# Neural-network predictions for materials that may not exist (not first-principles results)

Within ML-r²SCAN, the (10-10) surface of ReN (P63/mmc) is found to have a workfunction of 5.17 eV.
The interchange of one Rh atom and one Ta atom in TaRh3 (I4/mmm) (charge: 0) was studied in ML-r²SCAN, where its formation energy of a close antisite pair equals 2.51 eV.
N on O's site in Ba2CaSeO6 (R-3) was studied in ML-r²SCAN with HSE06 band edges (remark: further charges may be stable), where its acceptor ionization energy (0/-) equals 2.39 eV.
glassy strontium aluminum silicon oxide (Sr0.54Al0.3Si0.16O1.31) was studied in an ML model of a learned potential, where its volumetric mass density equals 3.75 g cm⁻³.